Neither calculated nor measured, every value below is a machine-learned model's estimate of what the named method would find. Some random noise has been added.

The estimated DFT-HSE06 binding energy (positive if they attract) (between neutral defects) for the Ru(i)-S(i) associate in rhombohedral LaAlO3 is 3.4 eV.
We report the estimated DFT-HSE06 binding energy (positive if bound) for neutral defects for Li on Hf's site next to interstitial Ru in HfO2 (Pca21) as 6.1 eV.
The value we adopt for the estimated DFT-HSE06 E$_{bind}$ (energy cost of separating the pair) for neutral defects of a H interstitial defect paired with Re substituting for Sr in tetragonal strontium titanium trioxide (I4/mcm) is 2.0 eV.
Modelling Bi on Si's site next to interstitial F in Si2N2O (Cmc21) with estimated DFT-HSE06, one finds that the pair binding energy for neutral pair from neutral constituents (positive = bound) is 4.2 eV.
The estimated DFT-HSE06 prediction for the pairing energy for neutral defects (positive = bound) of the (Ca_{Sc}–Te_{O}) defect complex in C-type Sc2O3 is 1.29 eV.
If you need the pairing energy (isolated neutral defects minus neutral pair, positive if bound) for a pair of adjacent defects in 1L MoTe<sub>2</sub> comprising an added Co atom on top of the layer and O occupying one Mo site, estimated DFT-HSE06 gives about 2.0 eV.
The estimated DFT-HSE06 pair binding energy (neutral defects, > 0 is attractive) for Br on Se's site next to Nb on W's site in 2H-WSe2 (P63/mmc) is 1.5 eV.
The pair binding energy (neutral pair from neutral constituents, > 0 is attractive) that estimated DFT-HSE06 assigns to the indium-tellurium pair (In_Ga–Te_Sb) in GaSb-I is about 0.5 eV.
For the Mn$_{Ti}$-V$_{Ti}$ associate in anatase titania, the estimated DFT-HSE06 binding energy (positive if they attract) (between neutral defects) is 1.4 eV.
For Ga on In's site next to interstitial Pd in bixbyite In2O3 (Ia-3), the pair binding energy (neutral defects, energy released on pairing) expected from estimated DFT-HSE06 is 0.9 eV.
The estimated DFT-HSE06 result for the binding energy of the complex (positive = bound) for neutral pair from neutral constituents of a complex of interstitial hydrogen and interstitial chlorine (H_i–Cl_i) in cubic zinc(II) selenide is 3.2 eV.
In estimated DFT-HSE06, the binding energy Eb for neutral pair from neutral constituents (> 0 is attractive) associated with As on O's site next to Bi on O's site in alpha-SnO (P4/nmm) is 0.5 eV.
